Estimates, from a fitted model

Columns: ML-estimated formation energy [eV per atom]; ML-estimated nanoindentation hardness [GPa]; ML-estimated thermal conductivity [W/mK]; ML-estimated highest phonon frequency [wavenumbers]
Se4I2O15 = -0.56 2.62 1.3 920
MgN₂O₆ = -0.97 1.11 3.2 1600
Ir₂K = 0.11 4.09 16 230
AgOZn = -0.85 3.00 3.1 490
S₀.₁Se₁.₉Ta₁.₀₃ = -0.91 3.05 3.9 320
AlCS = -0.61 6.6 22 1300
Sr₃Te₈V₂ = -1.01 1.66 0.80 270
Mg3Fe [P63/mmc] = 0.06 2.10 14 310